Properties predicted by machine learning for materials that may not exist (not first-principles results)

With ML-r2SCAN+rVV10, we obtain for a-SiO₂-Al₂O₃ (molar ratio 86.4:13.6) (remark: a learned potential made the glass) a density of 2.32 g/cm³.
With ML-r2SCAN+rVV10, we obtain for a-Si₀.₈₈Ca₀.₁₂ON₀.₅₉ (remark: a learned potential made the glass) a density of 2.67 g/cm³.
Calculations on a-La₂O₃-Al₂O₃-TiO₂-TeO₂ (molar ratio 27.8:22.6:27.1:22.6) with ML-r2SCAN+rVV10 (remark: a learned potential made the glass) yield a density of 5.01 g/cm³.
With ML-r2SCAN+rVV10, we obtain for a-Ca₀.₆₅Nb₀.₃₅O₀.₇₃N₀.₅₃ (remark: a learned potential made the glass) a density of 3.74 g/cm³.
Calculations on a-SiO₂-GeO₂-Al₂O₃ (molar ratio 72.6:22.1:5.3) with ML-r2SCAN+rVV10 (remark: a learned potential made the glass) yield a density of 2.57 g/cm³.
With ML-r2SCAN+rVV10, we obtain for a-Te₇₀Sc₁₈Sb₁₂ (remark: a learned potential made the glass) a density of 5.37 g/cm³.
Calculations on a-SiO₂-In₂O₃ (molar ratio 96.9:3.1) with ML-r2SCAN+rVV10 (remark: a learned potential made the glass) yield a density of 2.44 g/cm³.
With ML-r2SCAN+rVV10, we obtain for a-B₂O₃-Sc₂O₃ (32 mol% Sc₂O₃, balance B₂O₃) (remark: a learned potential made the glass) a density of 2.66 g/cm³.
With ML-r2SCAN+rVV10, we obtain for a-Ga₂O₃-In₂O₃-ZrO₂ (molar ratio 28.5:25.4:46.2) (remark: a learned potential made the glass) a density of 5.82 g/cm³.
With ML-r2SCAN+rVV10, we obtain for amorphous Al61Mg23Ge8Si8 oxide (remark: a learned potential made the glass) a density of 3.21 g/cm³.
Calculations on Fe₆₉Ta₁₇Ni₁₄ metallic glass with ML-DFT (r2SCAN) (remark: a learned potential made the glass) yield a density of 10.11 g/cm³.
Calculations on a-Nb₂O₅-Y₂O₃-HfO₂-P₂O₅ (molar ratio 43.6:19.7:29.1:7.7) with ML-r2SCAN+rVV10 (remark: a learned potential made the glass) yield a density of 5.27 g/cm³.
Calculations on a-PbO-B₂O₃ (molar ratio 95.8:4.2) with ML-r2SCAN+rVV10 (remark: a learned potential made the glass) yield a density of 7.83 g/cm³.
Calculations on glassy Al0.75Hf0.25O1.182N0.295 with ML-r2SCAN+rVV10 (remark: a learned potential made the glass) yield a density of 5.20 g/cm³.
Calculations on a-SiO₂-ZrO₂-TiO₂ (16 mol% ZrO₂ and 12 mol% TiO₂, balance SiO₂) with ML-r2SCAN+rVV10 (remark: a learned potential made the glass) yield a density of 2.76 g/cm³.
Calculations on a-Nb₂O₅-Al₂O₃ (molar ratio 76:24) with ML-r2SCAN+rVV10 (remark: a learned potential made the glass) yield a density of 4.04 g/cm³.